Sc5Pd6Sn intermetallic (#182) by ML-DFT-r2SCAN → volume-specific absorption cross-section σ_abs/V of a small sphere in H₂O (400–700 nm) 22.0 μm²/μm³
Ag2In2Te3S (#5), vacant Te site, under the most favorable growth conditions for the defect by ML-r2SCAN+rVV10 with HSE06 band edges (remark: further charges may be stable) → energy of formation for net charge +2 with the electron chemical potential at the VBM 1.34 eV
strontium thulium sulfide (SrTm2S4) (#62), (001) surface, from the bulk band edges by ML-DFT-HSE06 (remark: 4f levels left out) → CBM depth below vacuum 3.68 eV
AgPdMnSnO4 (#82) by ML-r2SCAN+rVV10 → mean atomic volume 13.5 A^3/atom
Si3H12C13N4O7 (#123) by ML-DFT-r2SCAN → bandgap (r2SCAN, SOC not included) 2.94 eV
Zr2NBi2 (#166) by ML-r2SCAN+rVV10 → imaginary dielectric function ε2 (interband only) at 0.5 eV 34.4
La10FeRu4Pt5Rh2 (#121) by ML-DFT-r2SCAN → ρλ 33.5 ×10⁻¹⁶ Ω m²
IrBrI2 (C2/m) by ML-r2SCAN + SOC → conduction-band spin splitting 0.0 meV
lithium gallium rhodium oxide (Li4GaRh3O8) (#166) by ML-DFT-r2SCAN → electron effective mass along c 1.43 mₑ
Co2NiPt2 intermetallic (#147) by ML-DFT-r2SCAN → θ_Debye 348 K
LaGeSbO6 (P312) by ML-DFT-r2SCAN → absolute hydrostatic piezoelectric constant dh 0.03 pC/N
TiCu7NiIr3 intermetallic (#139) by ML-DFT-r2SCAN → spectral reflectance R(λ) at 650 nm 63.3 %
hafnium bismuth phosphide (Hf5BiP2) (#140) by ML-DFT-r2SCAN → predicted band gap including spin-orbit coupling 0.00 eV
R-3m KYS2(10-11) on Pn-3m SiC2N4(100) by ML-r2SCAN+rVV10 → interface dipole Δ -2.58 eV
PtSeO3 (#11), 300 K by ML-r2SCAN+rVV10 → median vg (heat carriers) 2.10 km/s
barium aluminum oxide (Ba2Al2O5) (#46), neutral vacant O site, O-rich by ML-DFT-r2SCAN → net moment change 0.00 μ_B